Surrogate-model predictions

orthorhombic BaAg₂(011) on top of tetragonal TaO₂(101) | surrogate r2SCAN+rVV10 | interface separation energy: 0.98 J/m²
R-3m MoB2(10-14) on P63/mmc Nb2AlC(0001) | surrogate r2SCAN+rVV10 | interface separation energy: 5.1 J/m²
La(001)/ZrO2-terminated BaZrO₃(001) | surrogate r2SCAN+rVV10 (remark: this method failed a lab check: a work of adhesion's change between two substrates) | work of interfacial separation per unit area: 1.67 J/m²
monoclinic GeS₂(001) on top of tetragonal Ga₂Te₅(100) | surrogate r2SCAN+rVV10 | interface separation energy: 0.17 J/m²
tetragonal Zr₅Te₄(100) on top of rhombohedral InSe(0001) | surrogate r2SCAN+rVV10 (remark: this method failed a lab check: work of separation) | interface separation energy: 0.23 J/m²
cubic YH₂(110) on top of tetragonal Hf₂Si(211) | surrogate r2SCAN+rVV10 | interface separation energy: 1.84 J/m²
hexagonal Ti₂AlC(0001) on top of cubic ScPt₃(100) | surrogate r2SCAN+rVV10 | interface separation energy: 5.55 J/m²
I4/mmm Y2BiO2(101) on R-3m Ba2PCl(0001) | surrogate r2SCAN+rVV10 (remark: this method failed a lab check: work of separation) | interface separation energy: 0.45 J/m²
fcc Au(100) on top of cubic ZrIr₃(100) | surrogate r2SCAN+rVV10 | interface separation energy: 3.88 J/m²
hexagonal ScB₂(101̄1) on top of cubic MgAu(110) | surrogate r2SCAN+rVV10 | interface separation energy: 2.46 J/m²
orthorhombic Ni₂Ge(101) on top of hexagonal Cd(0001) | surrogate r2SCAN+rVV10 | interface separation energy: 1.8 J/m²
anti-ThCr2Si2-type Gd₂BiO₂(001) on top of orthorhombic Ba₃P₄(010) | surrogate r2SCAN+rVV10 (remark: this method failed a lab check: work of separation) | interface separation energy: 1.57 J/m²
CuAu(101)/TiSi-terminated Ti₅Si₃(0001) | surrogate r2SCAN+rVV10 (remark: this method has passed no lab check, and failed one on pairs that react) | work of interfacial separation per unit area: 2.96 J/m²
B2 TiTc(110) on top of rhombohedral LaCuO₃(112̄0) | surrogate r2SCAN+rVV10 | interface separation energy: 5.39 J/m²
M'-GdTaO₄(010) on top of trigonal ThCu₂P₂(0001) | surrogate r2SCAN+rVV10 | interface separation energy: 0.72 J/m²
delafossite PtCoO₂(0001) on top of trigonal MgO₂H₂(0001) | surrogate r2SCAN+rVV10 (remark: this method failed a lab check: work of separation) | interface separation energy: 1.15 J/m²
P6222 TaGe2(0001) on Pnma PtSi(101) | surrogate r2SCAN+rVV10 | interface separation energy: 2.81 J/m²
cubic YZn(110) on top of cubic SnF₃(110) | surrogate r2SCAN+rVV10 (remark: this method failed a lab check: work of separation) | interface separation energy: 2.5 J/m²
Cmcm Pd3S(001) on Pnma TiB(210) | surrogate r2SCAN+rVV10 | interface separation energy: 3.57 J/m²
hexagonal NiSb(101̄1) on top of orthorhombic ZrGe₂(021) | surrogate r2SCAN+rVV10 | interface separation energy: 2.13 J/m²
P63/mmc Os(0001) on F-43m GaAs(100) | surrogate r2SCAN+rVV10 (remark: this method failed a lab check: work of separation) | interface separation energy: 3.05 J/m²
fluorite-type NiSi₂(110) on top of cubic NaCl(110) | surrogate r2SCAN+rVV10 (remark: this method failed a lab check: work of separation) | interface separation energy: 0.47 J/m²
Pm-3m LiTl(100) on Fm-3m InTe(110) | surrogate r2SCAN+rVV10 | interface separation energy: 1.17 J/m²
L10 MnPt(101) on top of tetragonal CdAs₂(110) | surrogate r2SCAN+rVV10 (remark: this method failed a lab check: work of separation) | interface separation energy: 1.63 J/m²